Surrogate-model predictions

2H-WSe2 (space group P63/mmc), complex of a substitutional Si impurity at the Se site and a substitutional La impurity at the W site
functional: estimated HSE06
association energy (> 0 is attractive) for p-type limit, EF = Ev: 1.32 eV

fluorite-type NiSi2 (space group Fm-3m), diffusion of Si-site W via Si vacancies
functional: estimated r2SCAN
migration barrier: 1.92 eV

h-BN, complex of a substitutional Sr impurity at the B site and a substitutional F impurity at the N site
functional: ML-predicted HSE06
association energy (> 0 is attractive) for F_{N}′ + Sr_{B}′ -> (F_{N}-Sr_{B})′′: 3.46 eV

4H-SiC (space group P63mc), Si on C's site next to vanadium (V, which isn't a vacancy) on C's site
functional: surrogate HSE06
association energy (> 0 is attractive) for Si_{C}× + vanadium_{C}• -> (Si_{C}-vanadium_{C})•: 0.21 eV

bulk 2H-WS2 (space group P63/mmc), Mo diffusing interstitially, neutral
functional: ML-r2SCAN
migration barrier: 1.26 eV

diamond-cubic Si (space group Fd-3m), diffusion of Si-site Bi via Si vacancies, -2 charge state
functional: surrogate r2SCAN
migration barrier: 1.78 eV

bixbyite Sc2O3 (space group Ia-3), S diffusing interstitially, +2 charge state
functional: ML-r2SCAN
migration barrier: 1.66 eV

rutile TiO2, complex of a substitutional P impurity at the Ti site and a substitutional Ba impurity at the Ti site
functional: ML-HSE06
association energy (> 0 is attractive) for Ba_{Ti}′′ + P_{Ti}• -> (Ba_{Ti}-P_{Ti})′: 0.65 eV